Values estimated by a neural network for possibly hypothetical materials

According to ML-r2SCAN, the (10-11) surface of Ni3Bi2S2 (R-3m) has a work function φ of 4.54 eV.